crystal; space group; system; functional; remark; result
BaSr4Pd2; Ima2, #46; -; ML-DFT (r2SCAN); -; modulus of rigidity (G) 9.5 GPa
YAl3(BO3)4; R32, #155; interstitial H atom, at the chemical potential limit most favorable to the defect; ML-r²SCAN with HSE06 band edges; further charges may be stable; ΔH_f (E_F = E_VBM + E_g/2) 1.88 eV
Ag2CdSiTeSe3; Cm, #8; interstitial Cu atom; an ML model of the study of a defect (r²SCAN+rVV10, against HSE06's band edges); further charges may be stable; mid-gap defect formation energy in the most favourable chemical-potential limit 0.97 eV
HfGe2; I41/amd, #141; -; ML-DFT (PBEsol); -; B_0 123 GPa
LiBeP; P63mc, #186; Gd incorporated on the Li sublattice; an ML model of the study of a defect (r²SCAN, against HSE06's band edges); further charges may be stable; mid-gap defect formation energy in the most favourable chemical-potential limit 2.46 eV
GaTiSbO6; C2/m; -; ML-r²SCAN+rVV10; -; effective hole mass 2.19 m_0
HfScIn3AgO7; P41, #76; N incorporated on the O sublattice; ML-DD-RSH-CAM; further charges may be stable; charge-state transition level (1-/0) referenced to the VBM 0.62 eV
a-SiO2/a-HfO2 (oxide layer: 50% Tc + 50% Y, 3.6×10¹⁴ cations/cm²); -; -; ML-DFT (r2SCAN); "a learned potential made the glass; this method failed a lab check; the HfO2 is largely crystalline"; threshold voltage shift -0.296 V
ordered TlGaSe0.5S1.5; C2, #5; Ga vacancy, at the chemical potential limit most favorable to the defect; ML-r²SCAN with HSE06 band edges; further charges may be stable; ΔH_f (E_F = E_VBM + E_g/2) 1.09 eV
Ag6Mo3O8(TeO3)4; C2/c, #15; -; ML-DFT (r2SCAN); -; ΔE_f -1.25 eV atom⁻¹
Ba2SrWO6; R-3, #148; C incorporated on the O sublattice; ML-r²SCAN with HSE06 band edges; further charges may be stable; charge-state transition level (0/1+) referenced to the VBM 3.24 eV
Hf5Ge3 on SiGe(110); -; -; ML-DFT (r2SCAN); -; interface energy 0.80 J m⁻²
Ni alloyed with P (T = 700 K); -; -; ML-DFT (r2SCAN); -; free energy of grain boundary segregation -1.02 eV
CrB2/SiGe(001); -; -; ML-r²SCAN with HSE06 band edges; this method failed a lab check; electron barrier height 0.71 eV
Ni14Bi9Pd7; C2/m; -; ML-DFT (r2SCAN); -; ΔE_f -0.02 eV atom⁻¹
Al0.9375Ga0.0625As0.1875P0.8125/AlP on Al0.9375Ga0.0625P(001); -; -; ML-HSE06 with spin–orbit coupling; this method failed a lab check; CBO (AlP relative to Al0.9375Ga0.0625As0.1875P0.8125) -0.06 eV
Ba3Ra2MgTe4S3; P63/m, #176; at T = 300 K; ML-r²SCAN+rVV10; -; κ_L (isotopically pure) 0.94 W/(m·K)
a-GeO2-SiO2-B2O3-Al2O3 (molar ratio 45.3:44.2:6.1:4.4); -; -; ML-DFT (r2SCAN); a learned potential made the glass; dielectric constant κ (static) 4.68
P63/mmc MoSe2(0001) on Fm-3m PbF2(111), fit 3; -; -; ML-r²SCAN+rVV10; this method failed a lab check; separation work 0.33 J m⁻²
Y5Bi4Te; I4/m, #87; -; ML-r²SCAN+rVV10; -; Drude plasma frequency 3.20 eV
amorphous Hf55Ta26Zr19 alloy; -; -; ML-DFT (r2SCAN); "a learned potential made the glass; the modulus is about 15% above a fully relaxed glass's"; Young modulus 87 GPa
Zr5Nb2Ge4Te; Pmm2, #25; -; ML-r²SCAN, from the Fermi surface; -; average plasma frequency 2.84 eV
GaAs0.375Sb0.625/GaAs0.625P0.375 on GaSb(001); -; -; ML-HSE06 with spin–orbit coupling; this method failed a lab check; VBO (GaAs0.375Sb0.625 relative to GaAs0.625P0.375) 0.20 eV
a-Ti59N24H17 (ρ = 2.403 g/cm³); -; -; ML-DFT (r2SCAN); a learned potential made the glass; dielectric constant κ (static) 16.0